Crystal & Symmetry & Functional & Remark & Result \\
\hline
AgMg(110) on top of CaCO3(10−14) & - & ML-r2SCAN+rVV10 with HSE06 band edges & - & barrier height ΦBn 2.60 eV \\
ordered Na2Mg0.125Hg0.875ClBr3 & Cm, No. 8 & ML-HSEsol & - & formation energy per atom -1.33 eV per atom \\
Pa-3 PtAs2(110) on I-42d MgGeP2(101) & - & ML-r2SCAN+rVV10 with HSE06 band edges & - & ΔEv (PtAs2 relative to MgGeP2) 0.45 eV \\
AlCr deposited on amorphous ZrO2, with 4.5 interfacial O atoms per nm² & - & ML-r2SCAN & a learned potential made the glass & unrelaxed work of separation 3.03 J m-2 \\